Estimates for ideal, clean interfaces

compound  method  remark  work of separation [J/m^2]
Cmcm CaPtO3(001) on Fm-3m SrTe(100)  surrogate r²SCAN+rVV10  -  1.02
Ca(111) on top of NaCl(110)  surrogate r²SCAN+rVV10  this method failed a lab check: a work of adhesion's change between two substrates  0.51